P41212 SiO2(100) on P-3m1 BaMg2As2(10-11) was studied in ML-r²SCAN+rVV10 with HSE06 band edges, where its band offset VBM(film) − VBM(substrate) equals -4.02 eV. Within ML-r²SCAN+rVV10 with HSE06 band edges, P-3m1 MgO2H2(0001) on Fd-3m C(100) is found to have a band offset VBM(film) − VBM(substrate) of 0.67 eV.